Machine-learning estimates, not calculations

crystal  space group  case  theory  result
Hf0.5Zr0.5O2 in hafnia's polar orthorhombic form, with Hf and Zr in alternate (001) planes  -  Si replacing a Hf atom next to an extra, interstitial F atom  ML-HSE06  fixed-charge binding energy (q = -3) 0.29 eV
hexagonal La2O3  -  nearest-neighbour pair of a single Mn interstitial and one Ni atom in place of a host La atom  ML-estimated HSE06  pair binding energy at total charge 0 1.24 eV
α-quartz SiO2  -  nearest-neighbor pair of a Fe atom at an interstitial site and P substituting for O  ML-HSE06  energy lowering upon pairing, P_O(-1) + Fe_i(+1) → P_O–Fe_i(0) 2.2 eV
monoclinic HfO2  -  manganese atom at an interstitial site beside scandium at a hafnium site  surrogate HSE06  energy released by the reaction Sc_Hf(-1) + Mn_i(-1) → Sc_Hf–Mn_i(-2) 0 eV
rutile TiO2  P42/mnm  Ga_Ti-In_Ti pair  estimated HSE06  binding energy (attraction positive) for Ga_Ti(-1) + In_Ti(-1) → Ga_Ti–In_Ti(-2) -0.07 eV
bixbyite In2O3  -  first-neighbour pair formed by a single O vacancy and interstitial Cr  surrogate HSE06  complex binding energy with E_F at the host's own trapped hole's level -1.66 eV
beta-Si3N4  -  Mg substituting for Si next to Sr on the Si site  surrogate HSE06  binding energy with pair and constituents neutral 1.92 eV
bulk 2H-MoS2  -  complex of potassium on the molybdenum site and substitutional strontium on the molybdenum sublattice  surrogate HSE06  energy gain upon K_Mo(-1) + Sr_Mo(-1) → K_Mo–Sr_Mo(-2) 1.37 eV
wurtzite AlN  -  extra, interstitial C atom beside La in place of one Al atom  ML-estimated HSE06  binding energy with pair and constituents neutral 0.6 eV
bulk hexagonal BN  -  complex of Ca substituting for B and a P atom occupying a B site  ML-estimated HSE06  energy gain upon Ca_B(-1) + P_B(0) → Ca_B–P_B(-1) 1.02 eV
rutile SnO2  -  Lu_Sn substitution paired with an extra, interstitial carbon atom  surrogate HSE06  binding energy, neutral complex from neutral partners 2.98 eV
β-Ga2O3  C2/m  nearest-neighbor pair of an extra, interstitial Cr atom and an Al_Ga substitution  surrogate HSE06  E_B (neutral) 0.02 eV
diamond cubic Si  Fd-3m  first-neighbour pair formed by Pd on the Si sublattice and Mn at an interstitial site  ML-HSE06  binding energy (attraction positive) for Pd_Si(-1) + Mn_i(0) → Pd_Si–Mn_i(-1) 1.43 eV
4H-SiC  P63mc  complex of substitutional B on the C sublattice and an extra, interstitial Cl atom  ML-estimated HSE06  binding energy (Fermi level at the conduction band's bottom) 0.01 eV
B3 AlAs  -  nearest-neighbour configuration of an interstitial N atom and the Zn-on-Al substitution  estimated HSE06  E_B (neutral) 1.09 eV
zinc-blende InP  -  tellurium substituting for phosphorus next to an extra, interstitial chlorine atom  estimated HSE06  binding energy of the +2 complex -0.33 eV